Estimates from a network trained on simulations:

* ThIr3 [Pm-3m, no. 221]: ML-r2SCAN reflectance at the dip 32 %
* Zr2Sb [I4/mmm, no. 139]: ML-r2SCAN reflectance at the dip 39 %
* BaLaAg2Zn [Imm2, no. 44]: ML-r2SCAN reflectance at the dip 48 %
* GdTi4Fe5 [P4/m, no. 83]: ML-r2SCAN reflectance at the dip 49 %
* BCuZnSi [P4mm]: ML-r2SCAN reflectance at the dip 52 %
* Ti6In2C [Fm-3m, no. 225]: ML-r2SCAN reflectance at the dip 45 %
* Mn8CuSn8Pd8Ru7 [F-43m, no. 216]: ML-r2SCAN reflectance at the dip 43 %
* Sc2TaV5In2S3 [R-3m]: ML-r2SCAN reflectance at the dip 48 %
* Zr2Ga5Ag2Pt [Immm, no. 71]: ML-r2SCAN reflectance at the dip 52 %
* TeRhO2 [P3m1]: ML-r2SCAN+rVV10 reflectance at the dip 37 %
* Rh3InPuSe2 [R-3m, no. 166]: ML-r2SCAN reflectance at the dip 41 %
* Na4Co2VIr [R-3m, no. 166]: ML-r2SCAN reflectance at the dip 47 %
* HfCuBe11 [C2/m, no. 12]: ML-r2SCAN reflectance at the dip 47 %
* Al3Ge2 [P43212, no. 96]: ML-r2SCAN reflectance at the dip 65 %
* MgTaIrRu [F-43m, no. 216]: ML-r2SCAN reflectance at the dip 47 %
* Sc4HAlO [Cmcm, no. 63]: ML-r2SCAN reflectance at the dip 45 %
* BaSr2Ga3 [P4/mmm, no. 123]: ML-r2SCAN reflectance at the dip 56 %
* LaAuZnSb [F-43m, no. 216]: ML-r2SCAN reflectance at the dip 48 %
* CeZrAgAl [F-43m]: ML-r2SCAN reflectance at the dip 44 %
* CrRh2 [I41/amd, no. 141]: ML-r2SCAN reflectance at the dip 64 %
* ordered Hf0.25Ti0.75Al [Pmmm, no. 47]: ML-r2SCAN reflectance at the dip 47 %
* MgCuGePd6Au8 [P-1, no. 2]: ML-r2SCAN reflectance at the dip 51 %
* Zr4AuC2As [P-6m2]: ML-r2SCAN reflectance at the dip 38 %
* beta-CuSe: ML-r2SCAN+rVV10 reflectance at the dip 17 %
* SrPd4Sb12 [Im-3, no. 204]: ML-r2SCAN reflectance at the dip 55 %
* CaTaB4 [P6/mmm, no. 191]: ML-r2SCAN reflectance at the dip 38 %
* Li3TeS4 [I-42m, no. 121]: ML-r2SCAN+rVV10 reflectance at the dip 15 %
* PdPtZnIn [Cm, no. 8]: ML-r2SCAN reflectance at the dip 39 %
* BaIr2P2 [I4/mmm, no. 139]: ML-r2SCAN reflectance at the dip 31 %
* Sc4NTe3 [Cmmm, no. 65]: ML-r2SCAN reflectance at the dip 27 %
* BaAg2Ga8 [C2/m]: ML-r2SCAN reflectance at the dip 64 %
* La3Y3Zn2Cu4 [C2/m, no. 12]: ML-r2SCAN reflectance at the dip 47 %